{"formula": "a-Si26.3Al8.7Ti1.1O56.3N7.7", "xc": "ML-r²SCAN", "remark": "a learned potential made the glass", "estimated band gap including tail states [eV]": 2.94}
{"formula": "Be3Cd5Si3Se13S", "sg": "P2", "case": "Be migration by the interstitial mechanism, charge: 2, path: the easiest", "xc": "ML-HSE06 on a learned potential's paths", "barrier height for migration [eV]": 0.90}
{"formula": "WCu2", "sg": "Immm", "case": "(015) surface", "xc": "ML-PBEsol", "E_surf [J m⁻²]": 2.66}
{"formula": "a-Si33.4Ba7.1Y1.3O23.3N35", "xc": "ML-r2SCAN with HSE06's shift", "remark": "a learned potential made the glass; this method failed a lab check", "estimated optical band gap Eg from the Tauc plot [eV]": 4.55}